Machine-learning estimates, not calculations

hexagonal BN, complex of the Mg-on-B substitution and As at a site normally held by N at nearest-neighbour separation / ML-predicted HSE06 (remark: shallow levels aren't counted) / location of ε(0/-1) above the valence band edge: 3.5 eV
beta-Ga2O3, F_O-Cu_i complex / ML-HSE06 (remark: shallow levels aren't counted) / ε(+2/0) referenced to the valence band edge: 3.56 eV
wurtzite GaN in P63mc, substitutional Fe on the Ga sublattice paired with Nb at a Ga site / surrogate HSE06 (remark: shallow levels aren't counted) / +2/+1 level, VBM-referenced: 1.6 eV
zinc-blende CdTe in F-43m, 1NN complex of the F-on-Te substitution with the Y_Cd substitutional defect / estimated HSE06 (remark: shallow levels aren't counted) / thermodynamic charge transition level (+2/0) from the valence band: 1.05 eV
baddeleyite-type HfO2, Y_Hf substitutional defect paired with the Re-on-Hf substitution at nearest-neighbour distance / surrogate HSE06 (remark: shallow levels aren't counted) / E(+2/+1) − E_VBM: 2.09 eV
rhombohedral LaAlO3, Na atom occupying a La site beside a Mg atom occupying an Al site / ML-estimated HSE06 (remark: shallow levels aren't counted) / ε(0/-1) above the valence band maximum: 0.48 eV
alpha-quartz SiO2 in P3221, Ge_Si-P_Si pair / ML-predicted HSE06 (remark: shallow levels aren't counted) / energy of the +1/-1 transition above the valence band top: 5.52 eV
cubic GaAs, single Cu interstitial with the C_i defect as its nearest neighbour / ML-predicted HSE06 (remark: shallow levels aren't counted) / location of ε(+1/0) above the valence band edge: 0.69 eV